Q: What does ML-RPBE give for the (010) surface of Mg2HfAg3 [Cmmm]?
A: The RPBE adsorption energy of O is -1.6 eV.

Task: estimate the ML-r2SCAN+rVV10 with HSE06 band edges result for AlN(10-10) [P63mc] grown on Si(110) [Fd-3m].
Answer: valence band offset Ev(AlN) − Ev(Si) -2.7 eV

Q: What does ML-r2SCAN+rVV10 give for HgCdO2(100) [C2/m] on top of MoTe2(0001) [P63/mmc] (remark: this method failed a lab check)?
A: The ideal work of separation is 0.4 J/m2.

Task: estimate the ML-DFT (PBEsol) result for a TaPt(001) slab [Pmma, no. 51].
Answer: electron work function 5.1 eV

Task: estimate the ML-DFT (r2SCAN) result for YCrNi2Se2O5 [P-1].
Answer: modulus of rigidity (G) 46 GPa

Task: estimate the ML-DFT (r2SCAN) result for Sr3In12Si6Ni15Pt10 [Pm, no. 6].
Answer: modulus of rigidity (G) 44 GPa

Task: estimate the ML-r2SCAN+rVV10 result for Fm-3m Na2O(110) on Pm-3m CsPbBr3(110) (remark: this method failed a lab check).
Answer: ideal work of separation 0.7 J/m2

Q: What does ML-r2SCAN+rVV10 with HSE06 band edges give for the Bi_{Se} defect in CuBiSe2 [Pnma, no. 62] (remark: further charges may be stable)?
A: The (0/1-) level relative to the valence band maximum is 0.2 eV.